Surrogate-model predictions

ML-estimated r2SCAN+rVV10 predicts that I4/mmm ZrAl3(001) on Pnma Sb2Se3(101) (remark: this method failed a lab check: work of separation) has a work of separation per unit area of 1.3 J/m^2.
ML-estimated r2SCAN+rVV10 gives I-42d CuAlS2 (110) with an I-42m Cu2ZnGeS4 (110) overlayer a work of separation per unit area of 0.9 J/m^2.